Machine-learning estimates, not calculations

| Formula | Theory | Remark | Work of separation [J/m²] |
|---|---|---|---|
| P6$_3$/mmc Ti$_3$Al(10$\bar{1}$0)/Pm$\bar{3}$m LaCd(111) interface | ML-predicted r²SCAN+rVV10 | - | 2.62 |
| C2/m TiO(001)/P$\bar{3}$m1 Er$_2$O$_2$Se(0001) interface | ML-predicted r²SCAN+rVV10 | this method failed a lab check: work of separation | 2.26 |
| Fd$\bar{3}$m YIr$_2$(111)/Pm$\bar{3}$m LaZn(100) interface | ML-predicted r²SCAN+rVV10 | - | 3.39 |
| Cmce LaOS(111)/P4/nmm PbClF(001) interface | ML-predicted r²SCAN+rVV10 | - | 0.42 |
| C2/c Pd$_5$B$_2$(201)/Pm$\bar{3}$m TbZn(111) interface | ML-predicted r²SCAN+rVV10 | - | 3.59 |
| I4/mmm In(101)/P4/nmm SmSF(001) interface | ML-predicted r²SCAN+rVV10 | this method failed a lab check: work of separation | 0.56 |
| P6$_3$/mmc V$_2$AlC(0001)/P6$_3$mc GaN(11$\bar{2}$0) interface | ML-predicted r²SCAN+rVV10 | this method failed a lab check: work of separation | 3.55 |
| Pnma P$_2$O$_5$(100)/Ia$\bar{3}$ AgSbF$_6$(110) interface | ML-predicted r²SCAN+rVV10 | - | 0.32 |
| F$\bar{4}$3m GaAs(111)B/P$\bar{3}$m1 Nd$_2$O$_3$(0001) interface | ML-predicted r²SCAN+rVV10 | - | 0.91 |
| P21/c Ba2TiO4(10-1) on Fm-3m CaF2(110) | ML-predicted r²SCAN+rVV10 | - | 1.01 |
| Pnma Ru$_2$Si(010)/Pm$\bar{3}$m MgPd(100) interface | ML-predicted r²SCAN+rVV10 | - | 3.2 |
| P63/mmc Pm(0001) on Cmcm TaB(111) | ML-predicted r²SCAN+rVV10 | - | 3.17 |
| Pnma NiSi(111)/P$\bar{6}$m2 TaN(10$\bar{1}$1) interface | ML-predicted r²SCAN+rVV10 | - | 3.96 |
| C2/m Sr2Ru3O10(100) on Pm-3n Nb3Au(111) | ML-predicted r²SCAN+rVV10 | - | 4.19 |
| Ag(111)–ZnF$_2$(110) interface | ML-predicted r²SCAN+rVV10 | this method failed a lab check: a work of adhesion's change between two substrates | 0.59 |
| Pnma Cr$_3$C$_2$(001)/C2/m Pt$_3$Si(11$\bar{1}$) interface | ML-predicted r²SCAN+rVV10 | - | 4.28 |